Within ML-RPBE, the (121) surface of tantalum boride Ta₈B₁₁ (#44) is found to have a DFT-RPBE adsorption energy E_ads of N of -1.25 eV.
the barium holmium bismuth oxide Ba₂HoBiO₆ (#148) was studied in ML-r²SCAN, where its optical dielectric constant equals 4.41.
The (210) surface of cadmium telluride (#216) was studied in ML-r²SCAN, where its H₂O adsorption energy (r2SCAN) equals -0.63 eV.
Within ML-r2SCAN+rVV10 with HSE06 band edges, a monoclinic niobium diarsenide (101̄) contact on cation-ordered rock-salt lithium orthoniobate (100) (remark: this method failed a lab check) is found to have an n-type barrier height of 2.42 eV.